# Properties predicted by machine learning (not simulated directly)

According to ML-DFT-r2SCAN, amorphous Hf–As–Se (19 at.% Hf, 28 at.% As and 53 at.% Se) (remark: a learned potential made the glass) has an εs of 14.6.
According to ML-HSE06 + spin-orbit coupling, the junction between In₀.₃₁₂₅Ga₀.₆₈₇₅As₀.₇₅Sb₀.₂₅ and In₀.₃₁₂₅Al₀.₂₅Ga₀.₄₃₇₅As₀.₈₁₂₅Sb₀.₁₈₇₅, strained to GaAs (001) (remark: this method failed a lab check) has a CBM of In₀.₃₁₂₅Al₀.₂₅Ga₀.₄₃₇₅As₀.₈₁₂₅Sb₀.₁₈₇₅ relative to In₀.₃₁₂₅Ga₀.₆₈₇₅As₀.₇₅Sb₀.₂₅ of 0.22 eV.
At the ML-r²SCAN+U level, Ni₁₉FeO₂₀ (C2/c, no. 15) shows a shear modulus μ of 104 GPa.
At the ML-DFT-r2SCAN level, Ti₂Cu₃Mo₃O₉ (Pbcm, no. 57) shows a bulk modulus K of 174 GPa.
According to ML-r²SCAN+rVV10 with HSE06 band edges, the PdTe₂/ML WSSe (Se side down) contact (remark: this method failed a lab check) has a Schottky barrier to the conduction band of 1.37 eV.
According to ML-DFT-r2SCAN, the a-SiO₂/a-HfO₂ heterostructure with a ternary oxide interlayer of 50 cation% In and 50 cation% Nd (remark: a learned potential made the glass; this method failed a lab check; the HfO2 is largely crystalline) has a Vth change of -0.383 V.
At the ML-DFT-r2SCAN level, the (112̄0) BaNi₂Ir surface (R3m, no. 160) shows a surface formation energy of 1.20 J m⁻².
At the ML-DFT-r2SCAN level, crystalline WPdC2 on amorphous ZrO2 with 7 O/nm² between them (remark: a learned potential made the glass; this method failed a lab check) shows an effective work function of 4.50 eV.
At the ML-r²SCAN+rVV10 level, amorphous Si97Mg3 oxynitride with 13% N (remark: a learned potential made the glass) shows a Young's modulus E of 89 GPa.
At the ML-DFT-r2SCAN level, Y₂ScInN (P4/mmm, no. 123) shows a shear modulus μ of 73 GPa.
According to ML-r²SCAN+rVV10, hexagonal Pt₂B(0001)/monoclinic Ca₃WO₆(101̄) (remark: this method failed a lab check) has a work of separation per unit area of 1.55 J m⁻².
At the ML-r²SCAN+rVV10 level, K₂HgHCl₅ (Cmc2₁, no. 36) shows a mh of 3.7 mₑ.